Learned estimates of DFT results for possibly hypothetical materials (not first-principles results).

crystal; theory; remark; interfacial work of separation [J m⁻²]
ErMg(110) deposited on gadolinium orthogallate (001); ML-r2SCAN+rVV10; this method failed a lab check; 2.96